Machine-learning estimates, not calculations

Compound	Theory	Remark	Ideal work of separation (W_sep) [J/m2]
Pm-3m MgPd(110) on top of Fm-3m CeO₂(110)	ML-r²SCAN+rVV10	this method failed a lab check: work of separation	1.42
P4₁2₁2 Ti₅Si₄(101) on top of P-62m Pd₂Ge(10-10)	ML-r²SCAN+rVV10	-	3.47
Fd-3m Ag₂MoO₄(111) on top of P6₃mc GaN(0001)A	ML-r²SCAN+rVV10	-	1.75
Pm-3m FeNi₃(110) on top of Fm-3m Au(110)	ML-r²SCAN+rVV10	-	3.21
I4/mmm Gd₂BiO₂(101) on top of Pm-3m TiRu(110)	ML-r²SCAN+rVV10	-	2.36
P4/mmm TiAl(110) on top of Pnma SnSe(100)	ML-r²SCAN+rVV10	this method failed a lab check: work of separation	1.34
Cmcm NbB(010) on C2/m NbAs2(20-1)	ML-r²SCAN+rVV10	-	3.67
R-3m Bi(0001) on P4/mmm MnAl(001)	ML-r²SCAN+rVV10	-	1.47